Estimated by a model fitted to DFT

cubic diamond (carbon), fluorine–silicon defect pair (F_i–Si_C) / estimated HSE06 / pairing energy for Si_C^0 + F_i^- + h⁺ → (Si_C–F_i)^0 (positive if bound) 0.55 eV
alpha-quartz silica (space group P3221, no. 154), oxygen–chromium defect pair (O_i–Cr_i) / ML-predicted HSE06 (remark: shallow levels aren't counted) / ε(2-/-) − E_v 7.42 eV
ZnTe (space group F-43m), S migration by the vacancy mechanism, zinc-blende, on Te's site, paired with a vacancy of Te, charge +2 / ML-r2SCAN / migration barrier 1.47 eV
rutile tin dioxide, phosphorus–lithium defect pair (PSn–LiSn) / surrogate HSE06 / pairing energy for Li_Sn^3- + P_Sn^+ → (Li_Sn–P_Sn)^2- (positive if bound) 1.72 eV
zinc-blende SiGe (space group F-43m), S on Ge's site next to interstitial H, an ordered alloy / ML-estimated HSE06 / pairing energy for Fermi energy at the conduction band edge (positive if bound) 0.79 eV
theta-alumina, zinc–iodine defect pair (ZnAl–IO) / ML-predicted HSE06 / pairing energy for neutral pair from neutral constituents (positive if bound) 6.6 eV
Ga2O3 (space group C2/m), Co migration by the interstitial mechanism, β-phase, charge +2 / ML-predicted r2SCAN / migration barrier 0.33 eV
tetragonal strontium titanate (space group I4/mcm, no. 140), chlorine–gallium defect pair (Cl_i–Ga_Sr) / estimated HSE06 / pairing energy for Fermi energy at the conduction band edge (positive if bound) 0.2 eV